Predictions of a model fitted to DFT for possibly hypothetical materials (not first-principles results).

According to ML-r2SCAN+rVV10, P-3m1 MgI2(0001) on Pnnm PtGe2(010) (remark: this method failed a lab check) has a work of separation of 0.27 J/m².

According to ML-r2SCAN+rVV10, a fcc Ni(100)/4H SiC(10-10) junction (remark: this method failed a lab check) has a work of separation of 3.78 J/m².

According to ML-r2SCAN+rVV10, a marcasite-type NiSb2(010)/cubic YN(100) junction (remark: this method failed a lab check) has a work of separation of 0.83 J/m².

According to ML-r2SCAN+rVV10, a hexagonal LaZn5(0001)/fcc Ni(100) junction (remark: this method failed a lab check) has a work of separation of 4.13 J/m².

At the ML-r2SCAN+rVV10 level, Fm-3m Na2O(111) on Fd-3m Si(100), fit 4 (remark: this method failed a lab check) shows a work of separation of 0.92 J/m².

At the ML-r2SCAN+rVV10 level, a B2 TlCl(110)/GaSe(0001) (P6_3/mmc) junction (remark: this method failed a lab check) shows a work of separation of 0.25 J/m².

At the ML-r2SCAN+rVV10 level, an anti-ThCr2Si2-type La2BiO2(101)/tetragonal InGaP2(100) [zincblende (110)] junction (remark: this method failed a lab check) shows a work of separation of 0.92 J/m².

According to ML-r2SCAN+rVV10, a hexagonal Cd(10-10)/rhombohedral Al4C3(0001) junction (remark: this method failed a lab check) has a work of separation of 0.67 J/m².

At the ML-r2SCAN+rVV10 level, I-42d CuInS2(101) on I4/mmm Sr4As2O(101) (remark: this method failed a lab check) shows a work of separation of 1.28 J/m².

According to ML-r2SCAN+rVV10, R-3m YOF(0001) on P63/mmc BN(0001) (remark: this method failed a lab check) has a work of separation of 0.29 J/m².

At the ML-r2SCAN+rVV10 level, a cubic SrPd2(100)/cubic MgS(100) junction, lattice match 2 (remark: this method failed a lab check) shows a work of separation of 0.96 J/m².

At the ML-r2SCAN+rVV10 level, an orthorhombic BaCl2(100)/stannite-type Cu2CdSnTe4(101) junction (remark: this method failed a lab check) shows a work of separation of 0.41 J/m².

At the ML-r2SCAN+rVV10 level, an orthorhombic PtO2(100)/β-ZrMo2O8(001) junction (remark: this method failed a lab check) shows a work of separation of 1.59 J/m².

According to ML-r2SCAN+rVV10, an orthorhombic P2O5(100)/rhombohedral RbSmSe2(0001) junction (remark: this method failed a lab check) has a work of separation of 0.22 J/m².

At the ML-r2SCAN+rVV10 level, P63/mmc Nd(0001) on Fm-3m ZrN(100) (remark: this method failed a lab check) shows a work of separation of 2.05 J/m².

According to ML-r2SCAN+rVV10, a trigonal SiO2(01-11)/cubic BaSnO3(110) junction, lattice match 2 (remark: this method failed a lab check) has a work of separation of 2.26 J/m².

At the ML-r2SCAN+rVV10 level, a cubic InP(110)/orthorhombic Cu2GeTe3(010) junction, lattice match 2 (remark: this method failed a lab check) shows a work of separation of 0.95 J/m².

According to ML-r2SCAN+rVV10, R-3m Sr2NBr(10-14) on Fm-3m Co(111) (remark: this method failed a lab check) has a work of separation of 1.45 J/m².

According to ML-r2SCAN+rVV10, a hexagonal Mg(10-10)/cubic InAs(110) junction (remark: this method failed a lab check) has a work of separation of 1.07 J/m².

According to ML-r2SCAN+rVV10, a tetragonal AcOBr(001)/cubic NaCl(100) junction (remark: this method failed a lab check) has a work of separation of 0.30 J/m².

At the ML-r2SCAN+rVV10 level, a trigonal SnS2(0001)/trigonal La2O2S(0001) junction (remark: this method failed a lab check) shows a work of separation of 0.35 J/m².

At the ML-r2SCAN+rVV10 level, a SnSe(100) (Pnma)/tetragonal Nb4O5(100) junction (remark: this method failed a lab check) shows a work of separation of 2.01 J/m².

At the ML-r2SCAN+rVV10 level, a perovskite Ti3AlN(100)/cubic Cu3TaSe4(100) junction (remark: this method failed a lab check) shows a work of separation of 1.62 J/m².

According to ML-r2SCAN+rVV10, a tetragonal InGaSb2(100) [zincblende (110)]/rhombohedral LiPb(01-12) junction (remark: this method failed a lab check) has a work of separation of 0.82 J/m².

At the ML-r2SCAN+rVV10 level, a tetragonal TeO2(110)/cubic CdS(110) junction (remark: this method failed a lab check) shows a work of separation of 0.46 J/m².

At the ML-r2SCAN+rVV10 level, a cubic BaZrO3(100)/rhombohedral AlF3(01-12) junction (remark: this method failed a lab check) shows a work of separation of 0.73 J/m².

At the ML-r2SCAN+rVV10 level, a CsCl-type HoMg(100)/cubic ErSb(100) junction (remark: this method failed a lab check) shows a work of separation of 1.64 J/m².

According to ML-r2SCAN+rVV10, Pnnm CuSe2(101) on Fd-3m Si(111) (remark: this method failed a lab check) has a work of separation of 2.02 J/m².

At the ML-r2SCAN+rVV10 level, a face-centered cubic Au(100)/hexagonal HfB2(0001) junction (remark: this method failed a lab check) shows a work of separation of 4.37 J/m².

At the ML-r2SCAN+rVV10 level, a hexagonal InGaO3(11-20)/cubic CdF2(110) junction (remark: this method failed a lab check) shows a work of separation of 1.52 J/m².

At the ML-r2SCAN+rVV10 level, a hexagonal ZrB2(10-11)/cubic InP(110) junction (remark: this method failed a lab check) shows a work of separation of 1.81 J/m².

At the ML-r2SCAN+rVV10 level, a cubic CsCl(110)/ε-ZnO2H2(101) junction (remark: this method failed a lab check) shows a work of separation of 0.55 J/m².